Surrogate-model predictions

## CuAl(10-1) covered by zirconium(10-10)
estimated r2SCAN+rVV10 results
work of separation: 3.53 J/m²

## gallium(II) sulfide (0001) covered by palladium silicide (0001)
estimated r2SCAN+rVV10 results
remark: this method failed a lab check: work of separation
work of separation: 0.92 J/m²

## I4/mmm In(001) on Pnma BiCuS2(001)
estimated r2SCAN+rVV10 results
remark: this method failed a lab check: work of separation
work of separation: 0.61 J/m²

## RbSmS2(10-14) covered by silver gallium telluride (110)
estimated r2SCAN+rVV10 results
work of separation: 0.45 J/m²

## calcium fluoride (111) covered by indium(001)
estimated r2SCAN+rVV10 results
remark: this method failed a lab check: work of separation
work of separation: 0.28 J/m²

## tin telluride (100) covered by Pt5Se4(001)
estimated r2SCAN+rVV10 results
remark: this method failed a lab check: work of separation
work of separation: 0.88 J/m²

## RbNdO2(0001) covered by Sb2Te(0001)
estimated r2SCAN+rVV10 results
remark: this method failed a lab check: work of separation
work of separation: 0.33 J/m²

## ε-GaSe(0001) covered by samarium oxysulfide (0001)
estimated r2SCAN+rVV10 results
work of separation: 0.43 J/m²